Crystal; Space group; Case; Theory; Remark; Result
Ca5Sr6Ba9Te20; R3m, No. 160; -; ML-r2SCAN+rVV10; -; valence-band hole effective mass 0.82 m_0
PtCoO2 on Si(111), with segregated Pt; -; -; ML-r2SCAN with HSE06 band edges; this method failed a lab check; Schottky barrier to the conduction band 0.32 eV
Rh(100)/LaBO3(100), fit 3; -; -; ML-r2SCAN+rVV10; this method failed a lab check; work of separation W_sep 1.39 J/m2
W2ErKO8; P2/c, No. 13; -; ML-r2SCAN; -; average electron effective mass 4.8 m_0
ML phosphorene/Ir(100) interface; -; -; ML-r2SCAN+rVV10; -; unrelaxed work of separation W_sep 4.62 J/m2
a-Mg14As3Te61Se22 (at.%); -; -; ML-r2SCAN+D3; a learned potential made the glass; estimated electronic gap not counting tail states 1.13 eV
ScPd on ZnSe(110); -; -; ML-r2SCAN with HSE06 band edges; this method failed a lab check; Schottky barrier to the conduction band 0.53 eV
GaIn3B4P8 (10-2) surface; P21, No. 4; -; ML-r2SCAN; -; ionisation energy 5.43 eV
Nb2CeC3; C2/m, No. 12; -; ML-r2SCAN; -; estimated Eg 0.00 eV
NiP3/Ge(001) interface; -; -; ML-r2SCAN with HSE06 band edges; this method failed a lab check; Schottky barrier to the conduction band 0.42 eV
Al4Be2Co; Cmcm, No. 63; -; ML-r2SCAN; -; estimated Eg 0.00 eV
Co9H9N5O3; Cc, No. 9; -; ML-HSE06; -; estimated Eg 1.32 eV
GdSeI; Pmmn, No. 59; -; ML-r2SCAN+rVV10; -; average electron effective mass 3.7 m_0
HgCuNb2O6; C2/m; (100) surface; ML-r2SCAN; -; surface formation energy 0.24 J/m2
In3La10Sb3 (20-21) surface; P-62m, No. 189; -; ML-r2SCAN+rVV10; -; work function 3.20 eV
BaSi2O2N2; Pbcn, No. 60; Al replacing Si (Al_Si); ML-HSE06; further charges may be stable; charge-state transition level (0/-) referenced to the VBM 0.90 eV
NiCoSi; C2/m, No. 12; -; ML-r2SCAN; -; G-modulus 86 GPa
GaHgCl4; P21/c, No. 14; -; ML-HSE06; -; optical permittivity ε_opt 3.16
Pa-3 RuS2(100) on Pnma Sr3SiO(010), fit 4; -; -; ML-r2SCAN+rVV10; this method failed a lab check; work of separation W_sep 1.30 J/m2
Co2Y5B6 (02-21) surface; R-3m, No. 166; -; ML-BEEF-vdW, on RPBE's structures; -; E_ads(N) from BEEF-vdW -2.33 eV
C5Si2N6; C2/m, No. 12; -; ML-r2SCAN; -; estimated Eg 3.24 eV
RaSbBr5; Pbcm; -; ML-r2SCAN; -; G-modulus 6.8 GPa
HgAgBa; Cm, No. 8; -; ML-r2SCAN; -; E_form -0.43 eV per atom
β-In0.5Al1.5O3/β-Ga2O3 heterojunction, strained to β-Al0.25In0.25Ga1.5O3 (−201); -; -; an ML model of a dielectric-dependent hybrid + SOC; this method failed a lab check; Ev(β-Al1.5In0.5O3) - Ev(β-Ga2O3) -0.11 eV
Mo7Pa (211) surface; P4/mmm, No. 123; -; ML-PBEsol; -; surface formation energy 2.83 J/m2
AgTmO2; R-3m, No. 166; -; ML-r2SCAN; -; G-modulus 32.3 GPa
ScSm2Rb7P4S2O16; P3m1, No. 156; -; ML-r2SCAN and r2SCAN+rVV10; -; static dielectric constant 9.2
Ca3Zn2P2PbO12 (001) surface; P4122, No. 91; from the bulk band edges; ML-HSE06; -; ionisation energy 6.10 eV
ScAsO4; I41/amd, No. 141; N replacing O (N_O); ML-r2SCAN with HSE06 band edges; further charges may be stable; charge-state transition level (0/-) referenced to the VBM 2.65 eV
Sc5Bi3; Pnma; Bi and Sc on each other's sites, charge: 0; ML-r2SCAN; -; site-exchange energy for two neighboring atoms 3.23 eV
Sc4CSe2O2; Pmc21, No. 26; at 300 K; ML-r2SCAN; -; kL (no isotope scattering) 5.8 W/mK
Ag3CuLa2; Fmmm, No. 69; -; ML-r2SCAN; -; estimated Eg 0.00 eV